Output of a DFT surrogate for known or invented materials (not first-principles results):

IrAu₄ in Immm by ML-DFT (r2SCAN) => interband part of Im ε(ω) at a photon energy of 0.5 eV 75
Ga4Mn3Cu in Pmmm by ML-DFT (r2SCAN) => interband part of Im ε(ω) at a photon energy of 0.5 eV 56
La3Zr3AuSb2 in P-62m by ML-DFT (r2SCAN) => interband part of Im ε(ω) at a photon energy of 0.5 eV 47
PdAg₅Cu₆ in Immm by ML-DFT (r2SCAN) => interband part of Im ε(ω) at a photon energy of 0.5 eV 51
Nb₂V₄C₃P₃ in C2/c by ML-DFT (r2SCAN) => interband part of Im ε(ω) at a photon energy of 0.5 eV 66
Pt₂CrAl₃ in Pmc2₁ by ML-DFT (r2SCAN) => interband part of Im ε(ω) at a photon energy of 0.5 eV 49
Al₄Ni₁₂HgRh₉W₃ in R3̄m by ML-DFT (r2SCAN) => interband part of Im ε(ω) at a photon energy of 0.5 eV 75
Zr6Ta4Ge3C2N2 in C2/m by ML-DFT (r2SCAN) => interband part of Im ε(ω) at a photon energy of 0.5 eV 56
Ti2MoGa3 in Cmmm by ML-DFT (r2SCAN) => interband part of Im ε(ω) at a photon energy of 0.5 eV 48
Ta₄Pd₈Ru₃Rh in I4/mmm by ML-DFT (r2SCAN) => interband part of Im ε(ω) at a photon energy of 0.5 eV 48
Ni6ZnLi in P4/mmm by ML-DFT (r2SCAN) => interband part of Im ε(ω) at a photon energy of 0.5 eV 70
TbGa₄Te₂Au in P3̄m1 by ML-DFT (r2SCAN) => interband part of Im ε(ω) at a photon energy of 0.5 eV 25.6
HfTi4N5 in I4/m by ML-DFT (r2SCAN) => interband part of Im ε(ω) at a photon energy of 0.5 eV 40.3
MnFeCu₄Ga₂ in P4/mmm by ML-DFT (r2SCAN) => interband part of Im ε(ω) at a photon energy of 0.5 eV 38.0
LaIr₂GaAl₂ in Cmcm by ML-DFT (r2SCAN) => interband part of Im ε(ω) at a photon energy of 0.5 eV 53
Mg₅FePd₆ in R3̄m by ML-DFT (r2SCAN) => interband part of Im ε(ω) at a photon energy of 0.5 eV 100
AgYCu₂P₂ in P3̄m1 by ML-DFT (r2SCAN) => interband part of Im ε(ω) at a photon energy of 0.5 eV 2.88
Zr₄GeP in P4/mcc by ML-DFT (r2SCAN) => interband part of Im ε(ω) at a photon energy of 0.5 eV 42.4
YTi2Ta in P4/mmm by ML-DFT (r2SCAN) => interband part of Im ε(ω) at a photon energy of 0.5 eV 59
Ca₉Y₃Al₂Ag₆Pt₈ in Cmc2₁ by ML-DFT (r2SCAN) => interband part of Im ε(ω) at a photon energy of 0.5 eV 84
CaHf2Pt2 in P32 by ML-DFT (r2SCAN) => interband part of Im ε(ω) at a photon energy of 0.5 eV 63
YAg₅Ti₂ in Immm by ML-DFT (r2SCAN) => interband part of Im ε(ω) at a photon energy of 0.5 eV 70
Rh₃CrSi₂ in Ibam by ML-DFT (r2SCAN) => interband part of Im ε(ω) at a photon energy of 0.5 eV 43.9
Rh₃AlIn₂ in C2/m by ML-DFT (r2SCAN) => interband part of Im ε(ω) at a photon energy of 0.5 eV 36.6